1. non-crystalline Se0.46S0.38Sb0.12As0.04: ML-r2SCAN+D3 (remark: a learned potential made the glass) energy of formation 0.0 eV atom⁻¹
2. non-crystalline Al–Si–La–O (26.1 at.% Al, 8.4 at.% Si, 3.8 at.% La and 61.7 at.% O): ML-r²SCAN (remark: a learned potential made the glass) energy of formation -3.2 eV atom⁻¹
3. non-crystalline aluminum silicon oxynitride (Al0.72Si0.28O0.82N0.547): ML-r²SCAN (remark: a learned potential made the glass) energy of formation -2.3 eV atom⁻¹
4. amorphous Mg61Si20Ta14Al5 oxide: ML-r²SCAN (remark: a learned potential made the glass) energy of formation -2.9 eV atom⁻¹
5. amorphous Si66Sr26Al8 oxynitride with 7% N: ML-r²SCAN (remark: a learned potential made the glass) energy of formation -2.9 eV atom⁻¹
6. amorphous Al62Ta28Si10 oxide: ML-r²SCAN (remark: a learned potential made the glass) energy of formation -3.0 eV atom⁻¹
7. amorphous Ge24Si9As67: ML-r2SCAN+D3 (remark: a learned potential made the glass) energy of formation -0.1 eV atom⁻¹
8. non-crystalline Te0.67Ge0.15As0.1Si0.08: ML-r2SCAN+D3 (remark: a learned potential made the glass) energy of formation 0.1 eV atom⁻¹
9. non-crystalline lanthanum silicon oxynitride (La0.55Si0.45O1.109N0.41): ML-r²SCAN (remark: a learned potential made the glass) energy of formation -2.8 eV atom⁻¹
10. non-crystalline As0.65Se0.35: ML-r2SCAN+D3 (remark: a learned potential made the glass) energy of formation 0.0 eV atom⁻¹
11. amorphous Se61Sc24Mg15 oxide: ML-r²SCAN (remark: a learned potential made the glass) energy of formation -2.1 eV atom⁻¹
12. non-crystalline Y0.62Ga0.29Ta0.09O1.59: ML-r²SCAN (remark: a learned potential made the glass) energy of formation -3.2 eV atom⁻¹
13. amorphous Al42Si33Y22Ti3 oxide: ML-r²SCAN (remark: a learned potential made the glass) energy of formation -3.2 eV atom⁻¹
14. non-crystalline Al0.45Sr0.35Sc0.16Si0.04O1.34: ML-r²SCAN (remark: a learned potential made the glass) energy of formation -3.3 eV atom⁻¹
15. non-crystalline Si0.86Mg0.08Ta0.06O1.95: ML-r²SCAN (remark: a learned potential made the glass) energy of formation -2.9 eV atom⁻¹
16. amorphous Ga37Sr32Al23Ta8 oxide: ML-r²SCAN (remark: a learned potential made the glass) energy of formation -2.8 eV atom⁻¹
17. non-crystalline magnesium gallium oxynitride (Mg0.51Ga0.49O0.73N0.343): ML-r²SCAN (remark: a learned potential made the glass) energy of formation -1.9 eV atom⁻¹
18. amorphous Si63Al29Sr8 oxide: ML-r²SCAN (remark: a learned potential made the glass) energy of formation -3.0 eV atom⁻¹
19. non-crystalline yttrium silicon oxynitride (Y0.51Si0.49O0.873N0.582): ML-r²SCAN (remark: a learned potential made the glass) energy of formation -2.6 eV atom⁻¹
20. non-crystalline S0.57Te0.21As0.16Ge0.06: ML-r2SCAN+D3 (remark: a learned potential made the glass) energy of formation 0.0 eV atom⁻¹
21. non-crystalline Si0.44Te0.33Sb0.23: ML-r2SCAN+D3 (remark: a learned potential made the glass) energy of formation 0.0 eV atom⁻¹
22. non-crystalline Mg0.53Si0.26Al0.21O1.36: ML-r²SCAN (remark: a learned potential made the glass) energy of formation -3.0 eV atom⁻¹
23. non-crystalline S0.5Ge0.38Ga0.12: ML-r2SCAN+D3 (remark: a learned potential made the glass) energy of formation -0.3 eV atom⁻¹
24. amorphous Sb13Ga13Se40Te34: ML-r2SCAN+D3 (remark: a learned potential made the glass) energy of formation -0.2 eV atom⁻¹